Surrogate-model predictions

## 4H-SiC, H_{Si}-Zn_{C} associate
surrogate HSE06 hybrid DFT results
binding energy (energy released on pairing) for H_{Si}^-1 + Zn_{C}^-1 -> (H_{Si}–Zn_{C})^-2: 2.5 eV